Surrogate-model predictions

ML-estimated r2SCAN+rVV10 run on ZrRu(100) [Pm-3m]/FeF2(110) [P4_2/mnm] junction (remark: this method failed a lab check: work of separation) finished: interfacial work of separation = 3.01 J/m²
ML-estimated r2SCAN+rVV10 run on Ag3Sn(100) [Pmmn]/YGa2(0001) [P6/mmm] junction finished: interfacial work of separation = 2.23 J/m²
ML-estimated r2SCAN+rVV10 run on BaMg2As2(0001) [P-3m1]/LaOF(100) [P4/nmm] junction finished: interfacial work of separation = 1.31 J/m²
ML-estimated r2SCAN+rVV10 run on TiN(100) [Fm-3m]/Cs2GeF6(110) [Fm-3m] junction (remark: this method failed a lab check: work of separation) finished: interfacial work of separation = 0.57 J/m²
ML-estimated r2SCAN+rVV10 run on I4/mcm Nb5Ge3(110) on P63/mmc V2GaC(0001) finished: interfacial work of separation = 4.91 J/m²
ML-estimated r2SCAN+rVV10 run on WB(112) [I4_1/amd]/TiAlN2(001) [P4/mmm] [rock salt (100)] junction finished: interfacial work of separation = 2.65 J/m²
ML-estimated r2SCAN+rVV10 run on In(001) [I4/mmm]/CdCl2(0001) [R-3m] junction (remark: this method failed a lab check: work of separation) finished: interfacial work of separation = 0.22 J/m²
ML-estimated r2SCAN+rVV10 run on YSe(100) [Fm-3m]/ZrO2(001) [P4_2/nmc] junction (remark: this method failed a lab check: work of separation) finished: interfacial work of separation = 1.06 J/m²